| crystal | space group | theory | result |
|---|---|---|---|
| YSc3In8Rh12 | P3 | ML-r2SCAN | phonon zero-point energy EZP 27.4 meV/atom |
| magnesium beryllium aluminum oxide (MgBeAl4O8) | R3m | ML-r²SCAN+U and HSE06 | total integrated IR intensity 10763 km/mol |